Compound; Space group; System; Theory; Remark; Result
amorphous Sb12Te57Se31; -; -; ML-HSE; a learned potential made the glass; estimated E_g excluding tail states 1.23 eV
Bi(0001) on B2O3(01−11) (trigonal boria structure); -; -; ML-r2SCAN+rVV10; this method failed a lab check; work of separation W_sep 0.19 J m⁻²
a-In₄₅Ge₃₃Se₂₂ (at.%); -; -; ML-r2SCAN+rVV10; a learned potential made the glass; Young's modulus (Y) 49.1 GPa
TaN-terminated Ta₂N(101̄1) with an Ir(001) overlayer; -; -; ML-r2SCAN+rVV10; this method failed a lab check; work of separation W_sep 4.43 J m⁻²
NdS(100)/AlN(112̄0) interface, lattice match 3; -; -; ML-r2SCAN+rVV10; this method failed a lab check; work of separation W_sep 1.06 J m⁻²
orthorhombic Hf₃Se₂; Pnma; Vac_Se⁰, under selenium-rich conditions; ML-r²SCAN; -; energy of formation 4.02 eV
a-Al₄Ge₈Te₇₆Se₁₂ (at.%); -; -; ML-r²SCAN; a learned potential made the glass; total dielectric constant (electronic + ionic) 28.6
orthorhombic HfZrOsPdSb₂; Pmm2; vacancy-mediated Hf self-diffusion, path: the easiest; ML-HSE06 on a learned potential's paths; -; E_mig 2.77 eV